Learned estimates of DFT results (not first-principles results):

ML-DFT (r2SCAN) run on LiPbSi3 (C2/c) finished: electron effective mass = 0.32 m0
ML-DFT (r2SCAN) run on Ti2Ca3Sr6SiAs3N7 (P4/mmm) finished: electron effective mass = 0.47 m0